Machine-learning estimates, not calculations

According to ML-predicted r²SCAN+rVV10, tetragonal Bi2O2Te(103) covered by zinc-blende BeTe(110) has a work of separation (WoS) of 0.66 J m⁻². At the ML-predicted r²SCAN+rVV10 level, monoclinic TaSb2(001) covered by fcc Au(111) shows a work of separation (WoS) of 2.6 J m⁻².